Estimated by a model fitted to DFT

According to ML-predicted HSE06, a Be_Ga substitution paired with P on the In site in InGaZnO4 [P2/m] (an ordered alloy) has a reaction energy gain for Be_Ga(0) + P_In(+2) → Be_Ga–P_In(+2) of 0.3 eV.